ML-DFT (r2SCAN) predicts that Nb2RuO7F [Cmmm] (at 300 K) has a κL,c of 14.7 W/(m K). ML-DFT (r2SCAN) gives KBe2PF2 [Cmcm] (at 300 K) a κL,c of 4.8 W/(m K). ML-DFT (r2SCAN) gives Al2SiO5 [Cmcm] (at 300 K) a κL,c of 14.4 W/(m K). ML-DFT (r2SCAN) gives PON [I212121] (at 300 K) a κL,c of 49 W/(m K). ML-DFT (r2SCAN) predicts that Ca10Sn5Te8S12 [Fdd2] (at 300 K) has a κL,c of 0.74 W/(m K). ML-DFT (r2SCAN) predicts that SnSr2 [Pnma] (at 300 K) has a κL,c of 1.01 W/(m K). ML-DFT (r2SCAN) gives Ca3Ge2O7 [P21/c] (at 300 K) a κL,c of 1.90 W/(m K). ML-DFT (r2SCAN) predicts that BiLi6NaO6 [R-3m] (at 300 K) has a κL,c of 6.8 W/(m K). ML-DFT (r2SCAN) predicts that Rb7O3F [Cmcm] (at 300 K) has a κL,c of 0.72 W/(m K). ML-DFT (r2SCAN) predicts that gallium monoxide [Immm] (at 300 K) has a κL,c of 14.3 W/(m K). ML-r²SCAN+rVV10 gives CdAg2SiTe4 [I-4] (at 300 K) a κL,c of 0.66 W/(m K). ML-r²SCAN+rVV10 gives LaMnAsS2O11 [P-1] (at 300 K) a κL,c of 1.50 W/(m K).